At the ML-r²SCAN+rVV10 level, KBiCuBr6 [C2] shows an effective mass of electrons of 14.3 m0.